Estimates, from a fitted model

# ML-estimated band gap [electron volts]
Y₀.₀₅Ho₀.₉₅Ni₀.₉₂Sb = 0.17
Mn₀.₉₄Zn₀.₀₆SbS₂Br = 1.84
Co₀.₈₅Ni₀.₁₅O₁.₈₈ = 0.79
Sr₂Cs₂S₃O₁₂ = 7.24
Pr(InTe2)3 = 0.63
Mn₀.₂Al₀.₈N = 3.65
Ba0.92Cr0.08S2 = 1.73
CuTaNa₂S₄ = 2.84
Sn₄Cu₇Cs₁₉H₁₉Se₁₉N₄ = 1.96
GaAs₀.₇₆Bi₀.₂₄ = 0.48
CuAl5TeMo2S11 = 1.44
GaAs₀.₉₇P₀.₀₃ = 1.44
Mg₀.₉₅Cd₀.₀₅Te = 3.34
Sn₂BiO₁.₅₈Te₀.₄₂I₃ = 1.29
RbTb₀.₀₅Gd₁.₉₅Ag₃Te₅ = 1.16
CsHg2Nb3O10 [Pna21] = 3.27